# Learned estimates of DFT results for known or invented materials

[ML-r²SCAN] K2Ti(IO3)6 (space group R-3), at 300 K: phonon thermal conductivity of the isotopically pure crystal = 1.21 W/m-K
[ML-r²SCAN] Ca4HfN4 (space group P-1, #2), evaluated at temperature T = 300 K: phonon thermal conductivity of the isotopically pure crystal = 5.9 W/m-K
[ML-r2SCAN+rVV10] BaIn2O4 (space group C2/m, #12): average lattice thermal conductivity κL at 300 K without isotope scattering (Boltzmann transport equation, r2SCAN) = 6.0 W/m-K
[ML-r²SCAN] Ta12Zn3Ag3O22 (space group P1, #1): average lattice thermal conductivity κL at 300 K without isotope scattering (Boltzmann transport equation, r2SCAN) = 4.0 W/m-K
[ML-r²SCAN] KPbBP2O8 (space group Cc, #9), evaluated at temperature T = 300 K: phonon thermal conductivity of the isotopically pure crystal = 0.96 W/m-K
[ML-r²SCAN] LaHfSbO6 (space group P312): average lattice thermal conductivity κL at 300 K without isotope scattering (Boltzmann transport equation, r2SCAN) = 6.1 W/m-K
[ML-r2SCAN+rVV10] Y2TeS2 (space group Immm): average lattice thermal conductivity κL at 300 K without isotope scattering (Boltzmann transport equation, r2SCAN) = 5.0 W/m-K
[ML-r²SCAN] CsScRu(CN)6 (space group F-43m, #216): average lattice thermal conductivity κL at 300 K without isotope scattering (Boltzmann transport equation, r2SCAN) = 1.51 W/m-K
[ML-r²SCAN] MgHf(PO4)2 (space group I-4m2), at 300 K: phonon thermal conductivity of the isotopically pure crystal = 7.4 W/m-K
[ML-r2SCAN+U+rVV10] Zr2NiBr10 (space group P-1, #2), evaluated at temperature T = 300 K: phonon thermal conductivity of the isotopically pure crystal = 0.66 W/m-K
[ML-r2SCAN+rVV10] Sr4GeBr4 (space group C2/m), temperature: 300: average lattice thermal conductivity κL at 300 K without isotope scattering (Boltzmann transport equation, r2SCAN) = 1.18 W/m-K
[ML-r2SCAN+rVV10] CaRh2O4 (space group C2/m, #12), evaluated at temperature T = 300 K: phonon thermal conductivity of the isotopically pure crystal = 22.0 W/m-K
[ML-r²SCAN] Tl2B4O7 (space group Fdd2), temperature: 300: average lattice thermal conductivity κL at 300 K without isotope scattering (Boltzmann transport equation, r2SCAN) = 0.97 W/m-K
[ML-r2SCAN+rVV10] SmAgTe2 (space group P21/c, #14), evaluated at temperature T = 300 K: phonon thermal conductivity of the isotopically pure crystal = 0.96 W/m-K
[ML-r2SCAN+rVV10] La3Gd3Ga10O24 (space group I4/mmm, #139), evaluated at temperature T = 300 K: phonon thermal conductivity of the isotopically pure crystal = 2.85 W/m-K
[ML-r2SCAN+U] ScCrTeO6 (space group P321, #150), evaluated at temperature T = 300 K: phonon thermal conductivity of the isotopically pure crystal = 13.4 W/m-K
[ML-r²SCAN] H19C9N4ClO6 (space group P21, #4), evaluated at temperature T = 300 K: phonon thermal conductivity of the isotopically pure crystal = 1.24 W/m-K
[ML-r²SCAN] Na3Sr2Co2Pt2IO14 (space group P21/c, #14), evaluated at temperature T = 300 K: phonon thermal conductivity of the isotopically pure crystal = 2.99 W/m-K
[ML-r2SCAN+rVV10] SrPCl7 (space group R-3), at 300 K: phonon thermal conductivity of the isotopically pure crystal = 0.58 W/m-K
[ML-r²SCAN] Sr2LaF7 (space group P21/c, #14), evaluated at temperature T = 300 K: phonon thermal conductivity of the isotopically pure crystal = 1.91 W/m-K
[ML-r²SCAN] Na3PS4 (sodium tetrathiophosphate) (space group I-42m, #121): average lattice thermal conductivity κL at 300 K without isotope scattering (Boltzmann transport equation, r2SCAN) = 0.87 W/m-K
[ML-r²SCAN] InSbO4·H2O (space group P-1, #2), evaluated at temperature T = 300 K: phonon thermal conductivity of the isotopically pure crystal = 7.6 W/m-K
[ML-r²SCAN] KScZn7Cd2Te11 (space group C2, #5), temperature: 300: average lattice thermal conductivity κL at 300 K without isotope scattering (Boltzmann transport equation, r2SCAN) = 1.32 W/m-K
[ML-r²SCAN] CuBSe2 (space group C2/m), at 300 K: phonon thermal conductivity of the isotopically pure crystal = 1.57 W/m-K
[ML-r2SCAN+rVV10] SrBi2O4 (space group C2/m, #12), evaluated at temperature T = 300 K: phonon thermal conductivity of the isotopically pure crystal = 3.16 W/m-K
[ML-r²SCAN] VPO2N2 (space group I41md), temperature: 300: average lattice thermal conductivity κL at 300 K without isotope scattering (Boltzmann transport equation, r2SCAN) = 22.2 W/m-K
[ML-r2SCAN+rVV10] Sr2FeTaO6 (space group C2/m, #12), evaluated at temperature T = 300 K: phonon thermal conductivity of the isotopically pure crystal = 3.4 W/m-K
[ML-r²SCAN] ZrInBiO5 (space group C2, #5), evaluated at temperature T = 300 K: phonon thermal conductivity of the isotopically pure crystal = 2.50 W/m-K
[ML-r²SCAN] In6Bi4C5Se5 (space group P213, #198), evaluated at temperature T = 300 K: phonon thermal conductivity of the isotopically pure crystal = 1.07 W/m-K
[ML-r2SCAN+rVV10] RbCd2BiSe4 (space group C2/m, #12), evaluated at temperature T = 300 K: phonon thermal conductivity of the isotopically pure crystal = 0.75 W/m-K
[ML-r²SCAN] Ba7Al4Ge2O17 (space group Pnma): average lattice thermal conductivity κL at 300 K without isotope scattering (Boltzmann transport equation, r2SCAN) = 1.22 W/m-K
[ML-r2SCAN+rVV10] Li4Te11P3 (space group Pmc21, #26): average lattice thermal conductivity κL at 300 K without isotope scattering (Boltzmann transport equation, r2SCAN) = 0.48 W/m-K